Calculated results with some random noise added

Formula	Space group	System	Theory	Result
anatase TiO$_{2}$	I4$_{1}$/amd, tetragonal	fluorine replacing oxygen next to niobium replacing titanium	approximate HSE06	binding energy E$_{b}$ for E$_{F}$ at midgap (energy released on pairing) -0.45 eV
4H-SiC	-	fluorine replacing carbon next to a carbon vacancy	approximate HSE06	binding energy E$_{b}$ for neutral pair from neutral constituents (energy released on pairing) 2.03 eV